# Machine-learning estimates for possibly hypothetical materials (not simulated directly)

| Crystal | Symmetry | Theory | Result |
|---|---|---|---|
| triclinic Sc2MgY2BaS8 | P-1 | ML-r²SCAN | optical dielectric constant calculated with r2SCAN 5.85 |
| Na2ZnSiS4 | Pc | ML-r²SCAN | electronic dielectric constant 3.97 |
| tetragonal Cu4Zn2Ge2Te2Se3S3 | P4/nmm | ML-r²SCAN | electronic dielectric constant 10.6 |
| CsInO2 | R-3m | ML-r²SCAN | electronic dielectric constant 4.11 |